Machine-learning estimates, not calculations

According to ML-predicted hybrid DFT (HSE06), As on Cu's site next to N on O's site in Cu2O (space group Pn-3m) (remark: shallow levels aren't counted) has a (0/−) level relative to the valence band maximum of 1.92 eV.